Machine-learning estimates, not calculations

## I4/mcm W5Si3(100) on R-3m RbDyS2(0001)
estimated r2SCAN+rVV10 results
remark: this method failed a lab check: work of separation
ideal work of separation: 0.35 J/m²

## film of TiO(20$\bar{1}$) [C2/m] on IrSi(101) [Pnma]
estimated r2SCAN+rVV10 results
ideal work of separation: 2.72 J/m²

## film of FePt(001) [P4/mmm] on CaSe(100) [Fm$\bar{3}$m]
estimated r2SCAN+rVV10 results
remark: this method failed a lab check: work of separation
ideal work of separation: 1.3 J/m²

## film of PbZrO$_{3}$(001) [Pbam] on ThOTe(001) [P4/nmm]
estimated r2SCAN+rVV10 results
ideal work of separation: 0.55 J/m²

## film of As$_{2}$Te$_{3}$(001) [C2/m] on BiI$_{3}$(01$\bar{1}$2) [R$\bar{3}$]
estimated r2SCAN+rVV10 results
ideal work of separation: 0.23 J/m²

## Cmcm Ta3N5(001) on P4mm BaTiO3(100)
estimated r2SCAN+rVV10 results
ideal work of separation: 1.92 J/m²

## film of CdSiAs$_{2}$(110) [I$\bar{4}$2d] on GeS(100) [Pnma]
estimated r2SCAN+rVV10 results
ideal work of separation: 0.3 J/m²

## Fm-3m Li2O(111) on P63/mmc BN(0001)
estimated r2SCAN+rVV10 results
ideal work of separation: 0.29 J/m²

## film of FePt(001) [P4/mmm] on CoSn(10$\bar{1}$0) [P6/mmm]
estimated r2SCAN+rVV10 results
ideal work of separation: 3.9 J/m²

## film of InGaSb$_{2}$(001) [P$\bar{4}$m2] [zincblende (100)] on LiOH(001) [P4/nmm]
estimated r2SCAN+rVV10 results
ideal work of separation: 0.36 J/m²

## Pm-3m PrCd(110) on Fm-3m Au(100)
estimated r2SCAN+rVV10 results
ideal work of separation: 2.8 J/m²

## film of LaAlO$_{3}$(10$\bar{1}$4) [R$\bar{3}$c] on GeSe(001) [Pnma]
estimated r2SCAN+rVV10 results
ideal work of separation: 0.74 J/m²